# Learned estimates of DFT results for known or invented materials (not simulated directly)

ML-r²SCAN run on tetragonal HfRuZn6 (space group P4/mmm) finished: incompressibility = 129 GPa
ML-r²SCAN run on hexagonal ZrZn2 (space group P63/mmc) finished: elastic shear modulus = 72 GPa
ML-r2SCAN+rVV10 run on film of lithium(110) on anatase-structured titanium dioxide (001) (remark: this method failed a lab check) finished: interfacial work of separation = 2.06 J/m²
ML-r²SCAN run on orthorhombic Ni2Ir3 (space group Immm), neutral vacant Ir site (Vac_{Ir}), μ_Ir at the Ir-rich limit finished: defect formation enthalpy ΔHf = 1.68 eV
ML-HSE06 run on monoclinic Zn31GeO16S16 (space group C2) finished: predicted band gap = 1.49 eV
ML-HSE06 run on monoclinic AgInSi2O6 (space group C2/c) finished: predicted band gap = 3.57 eV
ML-r2SCAN+rVV10 run on film of nickel(001) on Ti-terminated Ti2AlC(0001) (remark: this method failed a lab check) finished: interfacial work of separation = 5.63 J/m²
an ML model of a dielectric-dependent hybrid + spin-orbit coupling run on PbSnO3/BaHf0.25Ge0.75O3 on Sr0.5Pb0.5TiO3(001) (remark: this method failed a lab check) finished: VBO (first layer relative to the second layer) = 0.63 eV
ML-r2SCAN+rVV10 run on Fe–Se–S glass (24 at.% Fe, 35 at.% Se and 41 at.% S) (remark: a learned potential made the glass) finished: formation energy E_f = -0.22 eV per atom
ML-r2SCAN+rVV10 run on beryllium telluride (100) (F-43m)/magnesium heptaboride (010) (Imma) stack (remark: this method failed a lab check) finished: interfacial work of separation = 1.82 J/m²
ML-r²SCAN run on monoclinic Nb2Pd8Pt (space group C2/m) finished: formation energy from the elements = -0.35 eV per atom
ML-r2SCAN+rVV10 run on BaCu2O2(001) (I41/amd)/niobium nitride (10-10) (P-6m2) stack (remark: this method failed a lab check) finished: interfacial work of separation = 1.30 J/m²
ML-r²SCAN run on monoclinic Li4PbZrO6 (space group Pc) finished: effective mass of holes = 3.09 mₑ
ML-r²SCAN run on trigonal ScNbIr2Sb2 (space group P3m1) finished: formation energy from the elements = -0.90 eV per atom
ML-RPBE run on orthorhombic Cu2BeSiS4(130) surface (space group Pmn21) finished: N adsorption energy (RPBE) = 1.61 eV
ML-r²SCAN run on URh2B2C (space group I4/mmm), (101) surface finished: surface energy γ = 2.25 J/m²